Estimated by a model fitted to DFT

monoclinic Pd7Se2(001)/α-Pt2Si(112) by ML-predicted r²SCAN+rVV10 => work of separation per unit area 2.9 J m-2
face-centered cubic silver(110)/cubic gallium nitride (110) by ML-predicted r²SCAN+rVV10 (remark: this method failed a lab check: work of separation) => work of separation per unit area 1.3 J m-2
cubic titanium carbide (100)/cubic strontium telluride (100) by ML-predicted r²SCAN+rVV10 (remark: this method failed a lab check: work of separation) => work of separation per unit area 0.5 J m-2
orthorhombic TlAgTe(001)/hexagonal perovskite Ba5Nb4O15(0001) by ML-predicted r²SCAN+rVV10 => work of separation per unit area 0.5 J m-2